# Learned estimates of DFT results for possibly hypothetical materials

We ran ML-r2SCAN+rVV10 on the neutral V_Sb defect in SrSb2 [No. 11] (antimony-rich environment) and found that its total magnetic moment change ΔM is 0.0 Bohr magnetons.
When the neutral V_S defect in ZrP2S6 [No. 84] (sulfur-rich environment) is calculated with ML-DFT-r2SCAN, the total magnetic moment change ΔM is 0.0 Bohr magnetons.
We ran ML-DFT-r2SCAN on a neutral In vacancy in InSe [Pnnm] (In-rich) and found that its total magnetic moment change ΔM is 0.9 Bohr magnetons.
When the neutral V_Zr defect in BiZr3 [No. 223] (zirconium-rich environment) is calculated with ML-DFT-r2SCAN, the total magnetic moment change ΔM is -0.5 Bohr magnetons.
We ran ML-DFT-r2SCAN on the neutral V_Pd defect in Pd2Zr [No. 141] (palladium-rich environment) and found that its total magnetic moment change ΔM is 0.0 Bohr magnetons.
When the neutral V_Te defect in ZrLi2Te3 [No. 12] (tellurium-rich environment) is calculated with ML-r2SCAN+rVV10, the total magnetic moment change ΔM is 0.0 Bohr magnetons.
When the neutral V_Pt defect in SnPt [No. 62] (platinum-rich environment) is calculated with ML-DFT-r2SCAN, the total magnetic moment change ΔM is 0.0 Bohr magnetons.
When the neutral V_O defect in Mn2WO6 [No. 15] (oxygen-rich environment) is calculated with ML-r2SCAN+U, the total magnetic moment change ΔM is 2.1 Bohr magnetons.
When a neutral Pd vacancy in PdSc [Pnma] (Pd-rich) is calculated with ML-DFT-r2SCAN, the total magnetic moment change ΔM is 0.0 Bohr magnetons.
When the neutral V_Pd defect in PdZrSc [No. 129] (palladium-rich environment) is calculated with ML-DFT-r2SCAN, the total magnetic moment change ΔM is 0.0 Bohr magnetons.
We ran ML-DFT-r2SCAN on the neutral V_Zr defect in Zn8Nb3Zr [No. 156] (zirconium-rich environment) and found that its total magnetic moment change ΔM is -0.6 Bohr magnetons.
We ran ML-r2SCAN+U on the neutral V_O defect in Ti2ZnO4 [No. 88] (oxygen-rich environment) and found that its total magnetic moment change ΔM is 0.0 Bohr magnetons.